Estimated by a model fitted to DFT

| crystal | theory | remark | result |
|---|---|---|---|
| V-terminated A15-structured V3Si(111)/Na(110) interface | surrogate r2SCAN+rVV10 | this method has passed no lab check, and failed one on pairs that react | work of separation (WoS) 1.3 J/m^2 |
| BaMgF4(010) deposited on Sr2NBr(10-14) | surrogate r2SCAN+rVV10 | - | work of interfacial separation 0.73 J/m^2 |
| t-ZrO2(001) deposited on CsBr(110) | surrogate r2SCAN+rVV10 | - | work of interfacial separation 0.41 J/m^2 |
| TiSi2(111) [Fddd] deposited on Hf3Al3C5(0001) | surrogate r2SCAN+rVV10 | - | work of interfacial separation 2.36 J/m^2 |
| Ti4O5(101) deposited on AgScSe2(0001) | surrogate r2SCAN+rVV10 | this method failed a lab check: work of separation | work of interfacial separation 1.77 J/m^2 |
| Ir3Si(101) deposited on SrPd5(0001) | surrogate r2SCAN+rVV10 | - | work of interfacial separation 4.04 J/m^2 |
| I4/mmm Gd2BiO2(101) on Pm-3m TmMg(110) | surrogate r2SCAN+rVV10 | - | work of interfacial separation 1.93 J/m^2 |
| ScB12(100) deposited on TiTc(111) | surrogate r2SCAN+rVV10 | - | work of interfacial separation 4.43 J/m^2 |